Surrogate-model predictions

When RuAl(110) grown on TlBiS₂(10-14) is calculated with surrogate r²SCAN+rVV10 (remark: this method failed a lab check: work of separation), the ideal work of separation (W_sep) is 1.9 J/m^2.

We ran surrogate r²SCAN+rVV10 on CuAu(101) on ZrO2(111) (baddeleyite structure) (remark: this method failed a lab check: a work of adhesion's change between two substrates) and found that its separation work is 0.9 J/m^2.

We ran surrogate r²SCAN+rVV10 on Mo₃B₂(201) grown on TiRu(110) and found that its ideal work of separation (W_sep) is 5.4 J/m^2.

We ran surrogate r²SCAN+rVV10 on CrSi₂(10-10) grown on BaCu₂Se₂(001) and found that its ideal work of separation (W_sep) is 2.7 J/m^2.

We ran surrogate r²SCAN+rVV10 on Amm2 KNbO3(100) on P-43m Cu3TaSe4(100) and found that its ideal work of separation (W_sep) is 0.6 J/m^2.

When NiAl(110) grown on Sr₂In₂O₅(100) is calculated with surrogate r²SCAN+rVV10 (remark: this method failed a lab check: work of separation), the ideal work of separation (W_sep) is 2.4 J/m^2.

When P63/mmc Mg(10-11) on Fd-3m Ti2C(111) is calculated with surrogate r²SCAN+rVV10, the ideal work of separation (W_sep) is 2.7 J/m^2.

When Nb₂AlC(0001) grown on Sb₂Te₃(0001) is calculated with surrogate r²SCAN+rVV10 (remark: this method failed a lab check: work of separation), the ideal work of separation (W_sep) is 2.1 J/m^2.